## single-layer MoSe2 covered by a-TbO0.91N0.39
ML-r²SCAN with hybrid band edges results
remark: a learned potential made the glass; this method failed a lab check; 4f levels left out
electron barrier height: 2.20 eV

## rhombohedral Y4AgS3 in R-3m, No. 166
ML-DFT (r2SCAN) results
formation energy: -1.73 eV per atom

## tetragonal Pa6CdBCl21 in I-42d, No. 122, (102) facet
ML-r²SCAN+rVV10 results
surface energy: 0.33 J m-2

## BaGeO3 in Pbca, (021) surface
ML-DFT (r2SCAN) results
valence band maximum below the vacuum level: 5.64 eV

## B19.2Ca9.2Ga7.5Al5.9O58.2 glass
ML-r²SCAN+rVV10 results
remark: a learned potential made the glass
formation energy E_f: -2.73 eV per atom

## triclinic Gd8O11 in P-1, No. 2, neutral gadolinium monovacancy (VGd), Gd-rich
ML-DFT (r2SCAN) results
formation energy E_f: 2.70 eV

## tetragonal Se5O4F22 in I4_1/a, No. 88, (105) facet
ML-r²SCAN+rVV10 results
surface energy: 0.10 J m-2

## cubic AgBe35O36 in P2_13, No. 198
ML-hybrid DFT (HSE06) results
clamped-ion dielectric permittivity ε(∞): 3.15

## orthorhombic Sr2MgS3 in Pnma, No. 62
ML-r²SCAN and r²SCAN+rVV10 results
static dielectric constant: 10.6

## silicon-antimony-tellurium glass (64 at.% Si, 14 at.% Sb and 22 at.% Te)
ML-r²SCAN+rVV10 results
remark: a learned potential made the glass
formation energy E_f: 0.14 eV per atom

## BaTiO3/Ba0.5Sr0.5Zr0.75Sn0.25O3 interface on a (001) SrTiO3 substrate
an ML model of a dielectric-dependent hybrid with spin–orbit coupling results
remark: this method failed a lab check
ΔE_c (Ba0.5Sr0.5Zr0.75Sn0.25O3 relative to BaTiO3): 2.04 eV

## Ba5Al6O14 in Cmc21
ML-DFT (r2SCAN) results
K_0: 89 GPa